Surrogate-model predictions

tetragonal FePt (100)/cubic RbCl (110) stack
functional: ML-predicted r²SCAN+rVV10
remark: this method failed a lab check: work of separation
work of separation per unit area: 0.67 J/m2

P4/mmm FePt(101) on P42/mnm FeF2(101)
functional: ML-predicted r²SCAN+rVV10
remark: this method failed a lab check: work of separation
work of separation per unit area: 1.38 J/m2

orthorhombic ZnSiN2 (100)/cubic MgRh2O4 (111) stack
functional: ML-predicted r²SCAN+rVV10
work of separation per unit area: 2.8 J/m2

monoclinic TaSb2 (10-1)/cubic Ra (110) stack
functional: ML-predicted r²SCAN+rVV10
work of separation per unit area: 1.45 J/m2

tetragonal CuAlSe2 (110)/cubic ZrOS (110) stack
functional: ML-predicted r²SCAN+rVV10
work of separation per unit area: 1.26 J/m2

tetragonal Mo2N (001)/cubic ScPt3 (110) stack
functional: ML-predicted r²SCAN+rVV10
work of separation per unit area: 3.72 J/m2

cubic Ta (111)/cubic PbTe (111) stack
functional: ML-predicted r²SCAN+rVV10
remark: this method failed a lab check: work of separation
work of separation per unit area: 2.46 J/m2

hexagonal Ru (10-11)/trigonal CaSb2O6 (11-20) stack
functional: ML-predicted r²SCAN+rVV10
remark: this method failed a lab check: work of separation
work of separation per unit area: 2.82 J/m2

cubic Pd (110)/cubic TiTc (111) stack
functional: ML-predicted r²SCAN+rVV10
work of separation per unit area: 5.39 J/m2

hexagonal TaB2 (0001)/cubic Li (100) stack
functional: ML-predicted r²SCAN+rVV10
work of separation per unit area: 3.43 J/m2

tetragonal Y2BiO2 (001)/orthorhombic SrHfO3 (010) stack
functional: ML-predicted r²SCAN+rVV10
remark: this method failed a lab check: work of separation
work of separation per unit area: 1.13 J/m2

tetragonal W2B (001)/hexagonal PtSb (10-10) stack
functional: ML-predicted r²SCAN+rVV10
work of separation per unit area: 3.36 J/m2

trigonal Ti2O (10-10)/rhombohedral NaInSe2 (10-11) stack
functional: ML-predicted r²SCAN+rVV10
remark: this method failed a lab check: work of separation
work of separation per unit area: 2.49 J/m2

Sr (111)–Li-terminated γ-LiAlO2-type LiAlO2 (101) interface
functional: ML-predicted r²SCAN+rVV10
remark: this method failed a lab check: a work of adhesion's change between two substrates
interface separation energy: 0.57 J/m2

cubic TbZn (110)/cubic Fe (100) stack
functional: ML-predicted r²SCAN+rVV10
work of separation per unit area: 3.25 J/m2

Ag (111)–cubic perovskite-type SrVO3 (110) interface
functional: ML-predicted r²SCAN+rVV10
remark: this method has passed no lab check, and failed one on pairs that react
interface separation energy: 0.78 J/m2

cubic Na2Se (110)/cubic CdTe (100) stack
functional: ML-predicted r²SCAN+rVV10
work of separation per unit area: 0.54 J/m2

cubic HoHg (111)/orthorhombic ZrGe2 (021) stack
functional: ML-predicted r²SCAN+rVV10
work of separation per unit area: 2.38 J/m2

orthorhombic Ti3B4 (001)/tetragonal RuO2 (110) stack
functional: ML-predicted r²SCAN+rVV10
work of separation per unit area: 5.83 J/m2

Al3Sc (111)–Ru-terminated caesium chloride-type RuSi (111) interface
functional: ML-predicted r²SCAN+rVV10
remark: this method has passed no lab check, and failed one on pairs that react
interface separation energy: 3.68 J/m2

tetragonal RuO2 (110)/tetragonal MnIr (101) stack
functional: ML-predicted r²SCAN+rVV10
work of separation per unit area: 2.98 J/m2

orthorhombic V3B4 (001)/cubic CsPbF3 (100) stack
functional: ML-predicted r²SCAN+rVV10
remark: this method failed a lab check: work of separation
work of separation per unit area: 1.17 J/m2

hexagonal MoP (10-10)/hexagonal MnTe (0001) stack
functional: ML-predicted r²SCAN+rVV10
remark: this method failed a lab check: work of separation
work of separation per unit area: 0.59 J/m2